These calculated values have been blurred a little, so none is exact

1. MgO (magnesium monoxide), pair made of a gallium-for-magnesium substitution and an aluminum-for-magnesium substitution (Ga_Mg–Al_Mg): approximate HSE06 binding energy (positive if they attract) (Al_Mg(+1) + Ga_Mg(-1) → Al_Mg–Ga_Mg(0)) -0.07 eV
2. Ga2O3 (gallium sesquioxide) (C2/m, #12), antimony diffusing interstitially, β-phase, net charge +5: approximate r2SCAN (remark: r2SCAN's barrier changed by +0.42 eV from the smaller supercell to the larger, so it may not be converged in the cell's size; In r2SCAN a form with the displaced host atom further from the guest, or the host further rearranged, lies up to 0.7 eV below the lowest compact form; The r2SCAN search in 90 sites also met a path whose top is at only about 1.3 eV) migration barrier (along [0 0 1]) 1.58 eV
3. monoclinic hafnium(IV) oxide (P21/c, #14), pair made of a tin-for-hafnium substitution and a barium-for-hafnium substitution (Sn_Hf–Ba_Hf): approximate HSE06 transition level above valence band (-1/-2) 2.05 eV
4. AlN (aluminium nitride), pair made of an yttrium-for-aluminum substitution and a sulfur-for-nitrogen substitution (Y_Al–S_N): approximate HSE06 binding energy (positive if they attract) (S_N(+1) + Y_Al(0) → S_N–Y_Al(+1)) -0.11 eV
5. GaN (gallium mononitride), pair made of a lithium-for-gallium substitution and a germanium-for-gallium substitution (Li_Ga–Ge_Ga): approximate HSE06 binding energy (positive if they attract) (Fermi level at mid-gap) 0.76 eV
6. argutite (germanium(IV) oxide), pair made of hydrogen in an interstitial position and an arsenic-for-germanium substitution (H_i–As_Ge): approximate HSE06 transition level above valence band (+2/0) 3.56 eV
7. cubic yttrium sesquioxide, pair made of hydrogen in an interstitial position and an aluminum-for-yttrium substitution (H_i–Al_Y): approximate HSE06 transition level above valence band (+2/+1) 0.64 eV
8. baddeleyite (zirconium(IV) oxide), pair made of a nitrogen-for-oxygen substitution and a nitrogen-for-oxygen substitution (N_O–N_O): approximate HSE06 binding energy (positive if they attract) (Fermi level at the conduction band's bottom) -0.5 eV
9. Pt (platinum), platinum-vacancy-assisted migration of platinum-site zirconium: approximate r2SCAN migration barrier (in all three dimensions) 1.37 eV
10. Si (elemental silicon), pair made of a substitutional selenium impurity and a substitutional indium impurity (Se_Si–In_Si): approximate HSE06 transition level below conduction band (+1/0) 0.02 eV
11. 4H-carborundum, pair made of hydrogen in an interstitial position and a carbon vacancy (H_i–V_C): approximate HSE06 transition level above valence band (0/-1) 2.43 eV
12. C (carbon) (Fd-3m, #227), pair made of a substitutional boron impurity and a substitutional boron impurity (B_C–B_C): approximate HSE06 binding energy (positive if they attract) (Fermi level at mid-gap) -1.94 eV